Machine-learning estimates, not calculations

tetragonal Sn (100)/orthorhombic IrGe (101) stack / surrogate r2SCAN+rVV10 / work of separation (WoS): 1.89 J m-2
orthorhombic IrGe (001)/t-HfO2 (001) stack / surrogate r2SCAN+rVV10 (remark: this method failed a lab check: work of separation) / work of separation (WoS): 0.89 J m-2